Machine-learning estimates, not calculations

crystal; theory; remark; work of separation [J/m2]
Tc(10-10) covered by Nb6C5(11-1); surrogate r²SCAN+rVV10; -; 4.09
ZrMo2(111) covered by LuMg(110); surrogate r²SCAN+rVV10; -; 3.57
Ir(001) coating on B-terminated Ta2B(001) (CuAl2 type); surrogate r²SCAN+rVV10; this method has passed no lab check, and failed one on pairs that react; 5.96
Fm-3m ZrN(100) on P63/mmc MnSb(10-10); surrogate r²SCAN+rVV10; -; 1.05
Fm-3m Ir(100) on P6222 TaGe2(10-10); surrogate r²SCAN+rVV10; -; 4.74
MgPd(110) covered by Nb2C(100); surrogate r²SCAN+rVV10; -; 2.55
Ta2N(0001) covered by MgPd(111); surrogate r²SCAN+rVV10; -; 3.63
Cu3TaS4(110) covered by MgB2(10-11); surrogate r²SCAN+rVV10; this method failed a lab check: work of separation; 1.18
La2O2S(01-11) covered by Ta2B(101); surrogate r²SCAN+rVV10; this method failed a lab check: work of separation; 1.99
BiSe2(10-1) covered by Hf2Si(101); surrogate r²SCAN+rVV10; this method failed a lab check: work of separation; 2.87
Rb2O(111) covered by Si2CN4(100); surrogate r²SCAN+rVV10; -; 0.53
Sr(001) coating on TiSi2(010) (C54 structure); surrogate r²SCAN+rVV10; this method has passed no lab check, and failed one on pairs that react; 1.83
RbCl(100) covered by Mg2Ge(110); surrogate r²SCAN+rVV10; -; 0.34
Au(111) on ZnTiO3(10−14) (ilmenite structure); surrogate r²SCAN+rVV10; this method failed a lab check: a work of adhesion's change between two substrates; 0.73
Pm-3m ScPt(110) on R-3m KErTe2(10-11); surrogate r²SCAN+rVV10; this method failed a lab check: work of separation; 0.81
AgLaOS(001) covered by RuS2(100); surrogate r²SCAN+rVV10; -; 1.11